These calculated values have been blurred a little, so none is exact

approximate HSE06 gives S substituting for O and C occupying one O site side by side in α-quartz SiO2 (remark: C_O–S_O(-1) has rearranged away from the named sites) a pair binding energy (C_O(-1) + S_O(0) → C_O–S_O(-1)) of 0.91 eV.

approximate HSE06 gives the +2 state of Ge on interstitial sites in Cu2O (cuprite) a migration barrier (in all three dimensions) of 0.61 eV.

approximate HSE06 predicts that Si occupying one Hf site adjacent to interstitial O in HfZrO4 in Pc (an ordered alloy) (remark: some electrons of Si_Hf–O_i(-4) may be the host's own; Si_Hf–O_i(-4) may not be converged) has a -2/-4 level, VBM-referenced of 5.21 eV.

approximate HSE06 predicts that Pt on interstitial sites, q = +2 in ZrO2 in P21/c (monoclinic) has a hopping barrier for long-range diffusion (along [1 0 1]) of 3.79 eV.

approximate HSE06 predicts that substitutional Si on the Al sublattice next to the O vacancy in α-Al2O3 (remark: Si_Al–v_O can rearrange into a lower defect; some electrons of Si_Al(-2) may be the host's own) has a binding energy (positive if they attract) (Si_Al(-2) + v_O(0) → Si_Al–v_O(-2)) of 2.55 eV.

approximate HSE06 gives P on the C site paired with Sc at a Si site in 4H-SiC in P63mc a binding energy (positive if they attract) (P_C(+1) + Sc_Si(-1) → P_C–Sc_Si(0)) of 0.95 eV.

approximate HSE06 predicts that F replacing an O atom next to Sn on the In site in bixbyite In2O3 has a binding energy (attraction positive) for F_O(+1) + Sn_In(+1) → F_O–Sn_In(+2) of -0.72 eV.

approximate HSE06 gives the H interstitial and the H_i defect on neighbouring sites in zircon-type HfSiO4 an association energy for H_i(-1) + H_i(-1) → H_i–H_i(-2) of 0.58 eV.

approximate HSE06 predicts that a complex of the Zn_i defect and N on the O sublattice at nearest-neighbour separation in wurtzite ZnO has a binding energy (positive if they attract) (N_O(0) + Zn_i(+2) → N_O–Zn_i(+2)) of -0.09 eV.

approximate HSE06 predicts that a complex of lanthanum in place of one calcium atom and an yttrium atom occupying a calcium site in fluorite CaF2 has a (+2/+1) level measured from the valence band maximum of 8.32 eV.

approximate HSE06 predicts that an Al_Zn substitution next to a F_i interstitial in InGaZnO4 in P2/m (an ordered alloy) (remark: the host may rearrange around Al_Zn–F_i(+1); F_i can rearrange into a lower defect) has a complex binding energy, Al_Zn(+1) + F_i(0) → Al_Zn–F_i(+1) of 0.31 eV.

approximate HSE06 predicts that the O-on-N substitution directly beside F at a site normally held by N in hexagonal GaN has a defect-pair binding energy for F_N(0) + O_N(+1) → F_N–O_N(+1) of 0.44 eV.

approximate DFT (r2SCAN) predicts that interstitial vanadium diffusion in ordered zinc-blende Si0.5Ge0.5 in F-43m, no. 216 (charge state +2, unpaired electrons: 3) has a migration energy (E_m) for three-dimensional transport of 1.84 eV.

approximate HSE06 gives B on Ga's site next to Ga on As's site in zinc-blende GaAs (remark: B_Ga–Ga_As can rearrange into a lower defect) a binding energy with pair and constituents neutral of 0.62 eV.

approximate HSE06 predicts that the 1NN complex of Sr at a site normally held by Hf with Y on the Hf sublattice in HfO2 in Pca21 (remark: the host may rearrange around Sr_Hf–Y_Hf(+2); the host may rearrange around Sr_Hf(+2)) has a fixed-charge binding energy (q = +2) of 0.02 eV.

approximate HSE06 predicts that a single Al atom replacing Ge adjacent to a vacant O site in rutile GeO2 in P42/mnm has a binding energy evaluated at mid-gap of 1.11 eV.

approximate HSE06 gives a Zr atom occupying a La site next to a La vacancy in hexagonal La2O3 in P-3m1 (remark: the host may rearrange around Zr_La–v_La(0); a level of Zr_La(0) may be missing; the host may rearrange around v_La(0)) a charge-neutral pair binding energy of 4.63 eV.

approximate HSE06 predicts that O on C's site next to a vacancy of C in C in Fd-3m has a binding energy (positive if they attract) (O_C(0) + v_C(-1) → O_C–v_C(-1)) of 4.78 eV.

approximate HSE06 predicts that N at an O site next to a missing Al atom in rhombohedral perovskite LaAlO3 has a +2/+1 level, VBM-referenced of 2.08 eV.

approximate HSE06 gives an extra H atom between lattice sites and interstitial H side by side in wurtzite AlN in P63mc a complex binding energy with E_F at the conduction band's bottom of -0.74 eV.

approximate HSE06 gives Li on Zn's site next to N on Se's site in zinc-blende ZnSe a neutral binding energy of 0.15 eV.

approximate r2SCAN gives Sn(i) carrying total charge 0 in AlAs in F-43m (zinc-blende) a migration enthalpy (in all three dimensions) of 0.77 eV.

approximate HSE06 predicts that the Be_Ga-H_i complex in β-Ga2O3 has a neutral binding energy of 4.2 eV.

approximate r2SCAN gives Co-site Sn with an adjacent Co vacancy in fluorite-type CoSi2 (remark: In r2SCAN the search met a form with two or more host atoms on other elements' sites, 1.5 eV under the path's top) a hopping barrier for long-range diffusion (in all three dimensions) of 3.1 eV.

approximate r2SCAN predicts that diffusing Ar interstitials with charge 0 in SnO (tetragonal) (remark: The lowest form's or the saddle's largest moves, in the smaller cell and then in HSE06, add up to over 0.8 Å, so HSE06's value is less sure) has a diffusion barrier (within the (0 0 1) plane) of 0.46 eV.

approximate HSE06 predicts that the P_Si-V_N complex in beta-Si3N4 (remark: P_Si–v_N can rearrange into a lower defect) has a binding energy (positive if they attract) (P_Si(+1) + v_N(+1) → P_Si–v_N(+2)) of 0.2 eV.

approximate r2SCAN predicts that interstitial Ar carrying total charge 0 in Si in Fd-3m (diamond-cubic) has a rate-limiting migration barrier (in all three dimensions) of 1.26 eV.

approximate r2SCAN gives interstitial Sb in the +3 charge state in rutile SnO2 a long-range migration barrier (along [1 -1 0]) of 1.68 eV.

approximate HSE06 gives P on the Ge site paired with P at a Ge site in germanium a binding energy when E_F lies at the valence band's top of -0.75 eV.

approximate HSE06 predicts that Si on In's site next to Zn on Ga's site in CuAu-I ordered InGaAs2 in P-4m2 (an ordered alloy) has a binding energy evaluated at the valence band's top of 0.64 eV.